1. Co1 Pt1 Tc6 (#115): ML-GGA-PBEsol intrinsic resistivity at 300 K 31.7 μΩ-cm
2. Ti15Si5Te4S12 (P3): ML-GGA-PBEsol intrinsic resistivity at 300 K 83 μΩ-cm
3. Co1 Rh3 Zr4 (#6): ML-r²SCAN intrinsic resistivity at 300 K 52 μΩ-cm
4. Au2 Bi2 P1 Te5 Ti1 (#65): ML-GGA-PBEsol intrinsic resistivity at 300 K 85 μΩ-cm
5. Mg1 Ni4 Zn8 (#135): ML-r²SCAN intrinsic resistivity at 300 K 10.4 μΩ-cm
6. Fe5 N10 Nd3 Sc2 (#123): ML-r²SCAN intrinsic resistivity at 300 K 79 μΩ-cm
7. Pa4 Zn3 (#71): ML-r²SCAN intrinsic resistivity at 300 K 52 μΩ-cm
8. Ga6 In1 Sn1 (#38): ML-GGA-PBEsol intrinsic resistivity at 300 K 12.1 μΩ-cm
9. Ga1 Nb4 Si1 (#124): ML-r²SCAN intrinsic resistivity at 300 K 45.4 μΩ-cm
10. B4 Hf1 N1 Nb4 (#139): ML-r²SCAN intrinsic resistivity at 300 K 23.0 μΩ-cm
11. Sc2SbGa2 (P4/mbm): ML-r²SCAN intrinsic resistivity at 300 K 44.7 μΩ-cm
12. Ba6Zn2Cu21Sn15 (Ibam): ML-PBEsol+SOC intrinsic resistivity at 300 K 41.9 μΩ-cm
13. Co2 Li1 (#71): ML-r²SCAN intrinsic resistivity at 300 K 7.2 μΩ-cm
14. InFe4Co (Pm): ML-GGA-PBEsol intrinsic resistivity at 300 K 14.7 μΩ-cm
15. Bi1 Sn1 Ta9 W12 (#129): ML-GGA-PBEsol intrinsic resistivity at 300 K 21.8 μΩ-cm
16. Al2SbSe (P4/mmm): ML-GGA-PBEsol intrinsic resistivity at 300 K 18.5 μΩ-cm
17. GdNi2Ge2 (Fdd2): ML-GGA-PBEsol intrinsic resistivity at 300 K 52 μΩ-cm
18. Fe3 Zr1 (#221): ML-GGA-PBEsol intrinsic resistivity at 300 K 24.4 μΩ-cm
19. Ba1 Ge2 La1 (#59): ML-r²SCAN intrinsic resistivity at 300 K 101 μΩ-cm
20. Sb1 Si1 Ta1 (#153): ML-r²SCAN intrinsic resistivity at 300 K 52 μΩ-cm
21. Rh1 Te3 (#62): ML-r²SCAN intrinsic resistivity at 300 K 81 μΩ-cm
22. C4 Ti3 W1 (#12): ML-r²SCAN intrinsic resistivity at 300 K 25.6 μΩ-cm
23. C1 Si1 Zr2 (#194): ML-PBEsol+SOC intrinsic resistivity at 300 K 22.9 μΩ-cm
24. Ag1 Ga2 Pd1 Sr2 (#140): ML-r²SCAN intrinsic resistivity at 300 K 40.1 μΩ-cm